Properties predicted by machine learning for materials that may not exist.

When Nb and Ru on each other's sites in Nb2Ru2SbAs in Pm (charge: 0) is calculated with ML-r²SCAN, the ΔE for site exchange of a nearby atom pair is 1.58 eV. When a single Po ↔ Cd site swap in Cd2PoSe in P3m1 (charge: 0) is calculated with ML-r2SCAN+rVV10, the ΔE for site exchange of a nearby atom pair is 2.94 eV. When a single Fe ↔ Lu site swap in FeLu in Pm-3m (charge: 0) is calculated with ML-r²SCAN, the ΔE for site exchange of a nearby atom pair is 2.48 eV. When a single Co ↔ La site swap in CoLa3 in Cmcm (charge: 0) is calculated with ML-r²SCAN, the ΔE for site exchange of a nearby atom pair is 2.86 eV. When a single In ↔ La site swap in Bi2In2MgLa4O13 in R3 (charge: 0) is calculated with ML-r²SCAN, the ΔE for site exchange of a nearby atom pair is 1.13 eV. When a single Ir ↔ Pt site swap in Pt2Ir2Zn in I4/mmm (charge: 0) is calculated with ML-r²SCAN, the ΔE for site exchange of a nearby atom pair is -0.02 eV. We ran ML-r²SCAN on a single Hf ↔ Sr site swap in HfSrS3 in Pnma (charge: 0) and found that its ΔE for site exchange of a nearby atom pair is 2.73 eV. We ran ML-r2SCAN+rVV10 on a single C ↔ N site swap in CH7SiN9 in C2/c (charge: 0) and found that its ΔE for site exchange of a nearby atom pair is 0.60 eV. We ran ML-r²SCAN on a single Os ↔ Pa site swap in Os21Pa2B6 in Fm-3m (charge: 0) and found that its ΔE for site exchange of a nearby atom pair is 1.15 eV. We ran ML-r²SCAN on Cu and Zr on each other's sites in Zr2Cu3 in Fdd2 (charge: 0) and found that its ΔE for site exchange of a nearby atom pair is 1.62 eV. When a single Ga ↔ Cd site swap in Ga4CdAs4S in R3m (charge: 0) is calculated with ML-r2SCAN+rVV10, the ΔE for site exchange of a nearby atom pair is 0.35 eV. When a single Y ↔ Tm site swap in Bi2YTm in Amm2 (charge: 0) is calculated with ML-r²SCAN, the ΔE for site exchange of a nearby atom pair is 0.04 eV. We ran ML-r2SCAN+rVV10 on Cd and Zn on each other's sites in CdZnSe2 in Pmn21 (charge: 0) and found that its ΔE for site exchange of a nearby atom pair is -0.05 eV. When a single Al ↔ Zr site swap in AlZrNi2 in Fm-3m (charge: 0) is calculated with ML-r²SCAN, the ΔE for site exchange of a nearby atom pair is 1.08 eV. When a single Nb ↔ Pd site swap in PdNb4 in Fmmm (charge: 0) is calculated with ML-r²SCAN, the ΔE for site exchange of a nearby atom pair is 0.40 eV. We ran ML-r²SCAN on a single Al ↔ Ga site swap in Al3GaP4 in P-43m (charge: 0) and found that its ΔE for site exchange of a nearby atom pair is -0.06 eV.